Estimates, from a fitted model

Columns: ML-estimated formation enthalpy [eV/atom]; ML-estimated bulk modulus [GPa]; ML-estimated total thermal conductivity [W/(m K)]; ML-estimated average volume per atom [Å³]; ML-estimated melting point [K]
Ba2Ni3I10: -0.94, 17.7, 0.76, 35.5, 900
Eu5Si3: -0.67, 38.9, 1.55, 28.8, 1500
W0.95Mo0.05O0.98: -1.23, 269, 10.7, 11.55, 2100
BiS0.25Se0.75I: -0.36, 23.3, 0.58, 31.5, 800
SbTeCl: -0.45, 26.3, 1.17, 30.3, 670
CsHoF4: -3.96, 43.1, 1.73, 18.47, 1200
K2SeS4 [P212121, orthorhombic]: -0.70, 15.1, 1.00, 27.6, 560
Mn0.08Zr0.92N0.935: -1.81, 230, 25.2, 12.04, 2900